Estimates for ideal, clean interfaces

When Fd-3m C(111) on Fm-3m GeTe(100) is calculated with estimated r2SCAN+rVV10, the separation work is 3.03 J/m^2.
We ran estimated r2SCAN+rVV10 on a Ni3Se2(01-12)/SrHfO3(001) stack (remark: this method failed a lab check: work of separation) and found that its separation work is 0.92 J/m^2.